Compound, Theory, Remark, Barrier height Φ_Bn [eV]
TiC(100)/1L-antimonene, ML-r2SCAN+rVV10 with HSE06 band edges, this method failed a lab check, 0.86
monolayer MoSe2 on In(001), ML-r2SCAN+rVV10 with HSE06 band edges, this method failed a lab check, 0.53
NbC(100)/1L-MoS₂, ML-r2SCAN+rVV10 with HSE06 band edges, this method failed a lab check, 0.19
Al(100)/1L-phosphorene, ML-r2SCAN+rVV10 with HSE06 band edges, this method failed a lab check, 0.45
Sb(0001)/1L-PdSe₂, ML-r2SCAN+rVV10 with HSE06 band edges, this method failed a lab check, 0.77
TaN(110)/1L-ZrSe₃, ML-r2SCAN+rVV10 with HSE06 band edges, this method failed a lab check, 0.09
monolayer ZrNCl on IrTe2, ML-r2SCAN+rVV10 with HSE06 band edges, this method failed a lab check, 0.45
monolayer ZrSe2 on Ti2CCl2, ML-r2SCAN+rVV10 with HSE06 band edges, this method failed a lab check, 0.23